{"compound": "amorphous Ti38Bi34Al28 oxide", "method": "ML-DFT (r2SCAN)", "remark": "a learned potential made the glass", "static dielectric constant": 22.3}
{"compound": "a-Al0.8P0.2O1.7–Si interface", "method": "ML-r2SCAN with hybrid band edges", "remark": "a learned potential made the glass; this method failed a lab check", "electron barrier [eV]": 2.11}
{"compound": "Mg2Cd15Hg3Te12Se8", "space_group": "P-1, triclinic", "method": "ML-DD-r2SCANH with spin-orbit coupling", "predicted band gap [eV]": 1.34}
{"compound": "K0.5Ag0.5SbO3/PbHf0.5Ti0.5O3 on SrHf0.25Ti0.75O3(001)", "method": "an ML model of a dielectric-dependent hybrid + SOC", "remark": "this method failed a lab check", "electron barrier from the first layer into the second [eV]": 2.65}